Rough figures, taken from calculations and perturbed at random

1. alpha-aluminium oxide (space group R3̄c, #167), Hf_Al-Mg_Al: approximate HSE06 complex binding energy ((Hf_Al-Mg_Al)⁻ from Hf_Al⁰ + Mg_Al⁻, isolated defects minus complex) -0.47 eV
2. bulk 2H-tungsten(IV) selenide (space group P6₃/mmc, #194), Fᵢ diffusion, singly negative: approximate r2SCAN (remark: r2SCAN's barrier changed by -0.10 eV from the smaller supercell to the larger, so it may not be converged in the cell's size) migration energy for two-dimensional diffusion in the (0 0 1) plane 1.13 eV
3. GaAs (gallium(III) arsenide), Ga_As-In_Ga: approximate HSE06 complex binding energy ((Ga_As-In_Ga)⁺ from Ga_As⁺ + In_Ga⁰, isolated defects minus complex) 0.15 eV
4. HfO2 (space group Pca21), Al on Hf's site next to a vacancy of O: approximate HSE06 complex binding energy (EF at midgap, isolated defects minus complex) 1.15 eV